Compound  Functional  Remark  Static dielectric constant ε0
amorphous Zr69Sc31 oxide  ML-r2SCAN  a learned potential made the glass  23
amorphous Ta0.61Bi0.19Ti0.14Nb0.06O2.24  ML-r2SCAN  a learned potential made the glass  23
amorphous Na0.33Al0.25Ti0.23Zr0.19O1.38  ML-r2SCAN  a learned potential made the glass  13
amorphous Nb97La3 oxide  ML-r2SCAN  a learned potential made the glass  25
amorphous Si90Cu10 oxide  ML-r2SCAN  a learned potential made the glass  4.1
amorphous silicon-carbon-hydrogen (29 at.% Si, 28 at.% C and 43 at.% H, 2.248 g/cm3)  ML-r2SCAN  a learned potential made the glass  7.1
amorphous La46As33Zr21 oxide  ML-r2SCAN  a learned potential made the glass  18
amorphous P0.54Sb0.3Se0.16  ML-r2SCAN  a learned potential made the glass  26
amorphous Ti0.62Zr0.23Nb0.15O2.08  ML-r2SCAN  a learned potential made the glass  28
amorphous silicon lanthanum boron oxynitride (Si0.53La0.39B0.08O1.636N0.086)  ML-r2SCAN  a learned potential made the glass  12
amorphous Te0.47Ge0.38Se0.15  ML-r2SCAN  a learned potential made the glass  23
amorphous Ge0.64Sr0.36O1.64  ML-r2SCAN  a learned potential made the glass  10
a-Mg₀.₄₉Li₀.₃Y₀.₂₁O₀.₉₅₅  ML-r2SCAN  a learned potential made the glass  12
amorphous Si0.51Nb0.42B0.07O2.17  ML-r2SCAN  a learned potential made the glass  8
amorphous aluminum lanthanum hafnium oxynitride (Al0.4La0.33Hf0.27O0.784N0.568)  ML-r2SCAN  a learned potential made the glass  19
amorphous Si0.58Se0.17Sb0.13La0.12  ML-r2SCAN  a learned potential made the glass  18